CrZr7(P2O7)8 (P-1) | ML-r²SCAN | valence-band hole effective mass: 28.4 mₑ
triclinic Ca$_3$MnO$_2$(BO$_3$)$_2$ (P$\bar{1}$) | ML-r2SCAN+U | valence-band hole effective mass: 5.7 mₑ
triclinic C$_{24}$H$_{12}$I$_4$N$_2$ (P$\bar{1}$) | ML-r2SCAN+rVV10 | valence-band hole effective mass: 2.66 mₑ
monoclinic K$_4$Sb$_2$Se$_5$ (Cm) | ML-r2SCAN+rVV10 | valence-band hole effective mass: 2.29 mₑ
K2Hg3Sn2S8 (Aea2) | ML-r2SCAN+rVV10 | valence-band hole effective mass: 1.15 mₑ
RbTlCl4 (P212121) | ML-r2SCAN+rVV10 | valence-band hole effective mass: 6.3 mₑ
Rb6Zn2O5 (C2/m) | ML-r²SCAN | valence-band hole effective mass: 14.8 mₑ
monoclinic Ba$_2$NbN$_3$ (C2/c) | ML-r²SCAN | valence-band hole effective mass: 3.07 mₑ
orthorhombic Ba$_2$AlCrTe$_5$ (Cmc2$_1$) | ML-r2SCAN+rVV10 | valence-band hole effective mass: 0.76 mₑ
orthorhombic K$_2$CuAlAs$_2$ (Ibam) | ML-r2SCAN+rVV10 | valence-band hole effective mass: 0.68 mₑ
Sr7Br2Cl12 (P-6) | ML-r2SCAN+rVV10 | valence-band hole effective mass: 4.9 mₑ
monoclinic Bi$_3$AlMo$_2$O$_{12}$ (C2/c) | ML-r2SCAN+U | valence-band hole effective mass: 3.07 mₑ
laurionite (lead chloride hydroxide) | ML-r²SCAN | valence-band hole effective mass: 1.76 mₑ
orthorhombic Na$_2$MgSe$_2$ (Ibam) | ML-r²SCAN | valence-band hole effective mass: 1.53 mₑ
monoclinic Sr$_4$V$_2$PN$_3$O$_{18}$ (C2/c) | ML-r2SCAN+U | valence-band hole effective mass: 18.3 mₑ
orthorhombic RaMgS$_2$ (Pnma) | ML-r2SCAN+rVV10 | valence-band hole effective mass: 1.22 mₑ
monoclinic GaAlS$_3$ (Cm) | ML-r2SCAN+rVV10 | valence-band hole effective mass: 1.36 mₑ
rhombohedral La$_3$RhO$_6$ (R$\bar{3}$) | ML-r²SCAN | valence-band hole effective mass: 8.3 mₑ
trigonal KYGeCl$_6$ (P$\bar{3}$1c) | ML-r2SCAN+rVV10 | valence-band hole effective mass: 15.3 mₑ
monoclinic Cs$_{26}$Rb$_7$Bi$_{14}$P$_2$Au$_{15}$ (Pm) | ML-r2SCAN+rVV10 | valence-band hole effective mass: 3.17 mₑ
tetragonal Mg$_4$Zn$_{11}$BeS$_{16}$ (I$\bar{4}$2m) | ML-r²SCAN | valence-band hole effective mass: 1.13 mₑ
Ba2Ra2CaF10 (I4/m) | ML-r²SCAN | valence-band hole effective mass: 7.9 mₑ
tetragonal BaSrS$_2$ (P4/mmm) | ML-r2SCAN+rVV10 | valence-band hole effective mass: 0.83 mₑ
Mg4SiTe6 (Cc) | ML-r2SCAN+rVV10 | valence-band hole effective mass: 0.97 mₑ
monoclinic PdInF$_5$ (C2/c) | ML-r²SCAN | valence-band hole effective mass: 3.7 mₑ
orthorhombic Rb$_2$NaAgSe$_2$ (Ibam) | ML-r2SCAN+rVV10 | valence-band hole effective mass: 1.46 mₑ
Sc2Zn8GeF24 (P-1) | ML-r²SCAN | valence-band hole effective mass: 6.6 mₑ
triclinic Se$_{19}$H$_{11}$NO$_3$ (P$\bar{1}$) | ML-r2SCAN+rVV10 | valence-band hole effective mass: 4.0 mₑ
triclinic Lu$_8$O$_{11}$ (P$\bar{1}$) | ML-r²SCAN | valence-band hole effective mass: 2.31 mₑ
orthorhombic Be(NH$_3$)$_4$F$_2$ (Pna2$_1$) | ML-r2SCAN+rVV10 | valence-band hole effective mass: 5.9 mₑ
triclinic BaAlIn$_2$FeF$_9$ (P$\bar{1}$) | ML-r2SCAN+U | valence-band hole effective mass: 11.1 mₑ
triclinic C$_{12}$H$_9$BrP$_2$ (P$\bar{1}$) | ML-r2SCAN+rVV10 | valence-band hole effective mass: 6.8 mₑ